trigonal platinum diselenide (0001) covered by cubic potassium (110)
functional: ML-r2SCAN+rVV10
remark: this method failed a lab check
work per unit area to separate the interface into two free surfaces: 0.9 J/m2